Bi/GaSb (110) Schottky contact by ML-r2SCAN -> interface energy E_int 0.5 J/m^2
Be/Ga₂AsP (110) Schottky contact by ML-r2SCAN -> interface energy E_int 1.7 J/m^2
Sc₂Pt/Si (111) Schottky contact by ML-r2SCAN -> interface energy E_int 0.0 J/m^2
Au₃In/Ge (111) Schottky contact by ML-r2SCAN -> interface energy E_int 0.3 J/m^2
NbRh on 3C-SiC(001) by ML-r2SCAN -> interface energy E_int 1.3 J/m^2
NiB/Si (100) Schottky contact by ML-r2SCAN -> interface energy E_int 0.5 J/m^2
ScCo/Ga₂AsSb (001) Schottky contact by ML-r2SCAN -> interface energy E_int 0.0 J/m^2
Tb on 4H-SiC(000-1) by ML-r2SCAN -> interface energy E_int 0.8 J/m^2
PtGa2 on InP(001) by ML-r2SCAN -> interface energy E_int 0.8 J/m^2
ScNi2 on BAs(001) by ML-r2SCAN -> interface energy E_int 0.5 J/m^2
ZrIr₃/InGaAs₂ (110) Schottky contact by ML-r2SCAN -> interface energy E_int 0.7 J/m^2
HfRh/SiGe (100) Schottky contact by ML-r2SCAN -> interface energy E_int 0.2 J/m^2
TiN on Si(110) by ML-r2SCAN -> interface energy E_int 1.9 J/m^2
Mo₃Os/c-BN (001) Schottky contact by ML-r2SCAN -> interface energy E_int 4.1 J/m^2
ZrZn₂/InAlAs₂ (001) Schottky contact by ML-r2SCAN -> interface energy E_int 0.1 J/m^2
NbIr/Ge (111) Schottky contact by ML-r2SCAN -> interface energy E_int 0.7 J/m^2
PtIn2 on O-terminated diamond(110) by ML-r2SCAN -> interface energy E_int 1.8 J/m^2
YIn/InP (110) Schottky contact by ML-r2SCAN -> interface energy E_int -0.9 J/m^2
Zr3Ir on SiGe(110) by ML-r2SCAN -> interface energy E_int -0.3 J/m^2
GdSi/GaN (10-10) Schottky contact by ML-r2SCAN -> interface energy E_int 0.7 J/m^2
Hf2Cu on β-Ga2O3(-201) by ML-r2SCAN -> interface energy E_int -4.2 J/m^2
VPd₂/Ga₂AsSb (001) Schottky contact by ML-r2SCAN -> interface energy E_int 0.1 J/m^2
TiPt₃/SiGe (110) Schottky contact by ML-r2SCAN -> interface energy E_int 0.1 J/m^2
Mo₂C/GaN (10-10) Schottky contact by ML-r2SCAN -> interface energy E_int 2.2 J/m^2
Os/InGaAs₂ (110) Schottky contact by ML-r2SCAN -> interface energy E_int 1.8 J/m^2
VNi₂Ga/GaSb (100) Schottky contact by ML-r2SCAN -> interface energy E_int 0.8 J/m^2
Nb₂Se₃/AlGaN₂ (10-10) Schottky contact by ML-r2SCAN -> interface energy E_int 1.8 J/m^2
Zr₆FeAl₂/GaAs (110) Schottky contact by ML-r2SCAN -> interface energy E_int -0.4 J/m^2
NbPtSi/Ga₂AsSb (001) Schottky contact by ML-r2SCAN -> interface energy E_int 1.1 J/m^2
Pd₂Si/c-BN (110) Schottky contact by ML-r2SCAN -> interface energy E_int 4.0 J/m^2
Zr₃Au/InP (100) Schottky contact by ML-r2SCAN -> interface energy E_int -1.0 J/m^2
Lu₃Si₅/BeTe (110) Schottky contact by ML-r2SCAN -> interface energy E_int 0.0 J/m^2